Machine-learning estimates, not calculations

Formula & Functional & Remark & Work of separation [J/m²] \\
\hline
cubic Cu3NbS4 (110)/half-Heusler TmNiSb (110) interface & surrogate r²SCAN+rVV10 & - & 1.43 \\
rhombohedral PtTe (0001)/rhombohedral CrI3 (0001) interface & surrogate r²SCAN+rVV10 & this method failed a lab check: work of separation & 0.35 \\
hexagonal HfB2 (0001)/tetragonal Ti2N (210) interface & surrogate r²SCAN+rVV10 & - & 6.59 \\
spinel ZnCr2O4 (100)/cubic CoCr2O4 (100) interface & surrogate r²SCAN+rVV10 & - & 4.68 \\
cubic SrMg (111)/hexagonal Pt2B (0001) interface & surrogate r²SCAN+rVV10 & - & 3.2 \\
cubic TmAu (111)/trigonal GeO2 (10-11) interface & surrogate r²SCAN+rVV10 & this method failed a lab check: work of separation & 3.32 \\
Pm-3m ScAl3(100) on Fm-3m Na2Se(111) & surrogate r²SCAN+rVV10 & this method failed a lab check: work of separation & 0.49 \\
tetragonal W2B (001)/cubic AlAs (110) interface & surrogate r²SCAN+rVV10 & this method failed a lab check: work of separation & 2.87 \\
Fm-3m Ag(110) on Fd-3m Fe3O4(100) & surrogate r²SCAN+rVV10 & - & 1.27 \\
hexagonal NiSb (0001)/rutile RuO2 (110) interface & surrogate r²SCAN+rVV10 & - & 2.34 \\
pyrite-type PtAs2 (100)/cubic AgBr (100) interface & surrogate r²SCAN+rVV10 & - & 0.85 \\
hexagonal NiAs (10-11)/MAX-phase Ti2GaN (0001) interface & surrogate r²SCAN+rVV10 & - & 4.51 \\
Fm-3m VN(100) on Pnma SrRuO3(010) & surrogate r²SCAN+rVV10 & - & 3.72 \\
I4/m Ti4O5(100) on I-42d AgInTe2(001) & surrogate r²SCAN+rVV10 & this method failed a lab check: work of separation & 1.74 \\
cubic TmMg (110)/tetragonal Hf2Ge (101) interface & surrogate r²SCAN+rVV10 & - & 2.57 \\
palmierite-type Ba3V2O8 (0001)/hexagonal MoS2 (0001) interface & surrogate r²SCAN+rVV10 & - & 0.3 \\
B2 ErMg (111)/C15 YRh2 (111) interface & surrogate r²SCAN+rVV10 & - & 3.76 \\
Fm-3m Pb(100) on P-6m2 MoP(10-11) & surrogate r²SCAN+rVV10 & - & 1.97 \\
B2 VTc (111)/hexagonal Na3P (0001) interface & surrogate r²SCAN+rVV10 & this method failed a lab check: work of separation & 1.4 \\
P4/mmm NbIr(110) on Pm-3m ZrIr3(100) & surrogate r²SCAN+rVV10 & - & 7.69 \\
P6/mmm YCu5(0001) on P4/nmm BaHCl(001) & surrogate r²SCAN+rVV10 & this method failed a lab check: work of separation & 0.66 \\
cubic LaB6 (111)/hexagonal ZnO (11-20) interface & surrogate r²SCAN+rVV10 & this method failed a lab check: work of separation & 1.51 \\
fcc Cu (100)/fcc Ni (110) interface & surrogate r²SCAN+rVV10 & - & 3.42 \\
cubic La2Hf2O7 (110)/cubic SrN2O6 (110) interface & surrogate r²SCAN+rVV10 & - & 0.85 \\